Surrogate-model predictions.

formula, functional, free energy of segregation to grain boundaries [eV]
Bi solute in Pt at 650 K, ML-r²SCAN, -0.7
Tl solute in Al at 750 K, ML-r²SCAN, -0.7
Co in hcp Co at 900 K, ML-r²SCAN, -0.1
In in Ru at 750 K, ML-r²SCAN, -0.7